ML-r²SCAN predicts that SrPt6SiAs3 in P-6m2 has a ħω_p of 3.44 eV. ML-r²SCAN predicts that Ca3Si2Y4 in #115 has a ħω_p of 1.39 eV. ML-r²SCAN predicts that Hf2ZrNi4Ge4 in Immm has a ħω_p of 1.86 eV. ML-r²SCAN predicts that S8Zr7 in #2 has a ħω_p of 2.69 eV. ML-r2SCAN+rVV10 predicts that FeMnSb6 in #12 has a ħω_p of 1.16 eV. ML-r²SCAN gives AsC6Ca8Mn3S2Sc4 in #160 a ħω_p of 1.43 eV. ML-r2SCAN, from the Fermi surface gives CaSe3 in Pm-3m an average plasma frequency of 7.21 eV. ML-r²SCAN predicts that AuGa3Mn2Mo6Zr6 in #71 has a ħω_p of 2.42 eV.